Predictions of a model fitted to DFT for real and hypothetical materials.

With ML-r2SCAN, we obtain for monoclinic PdHf7O16 (Cc) an ε_∞ of 5.3.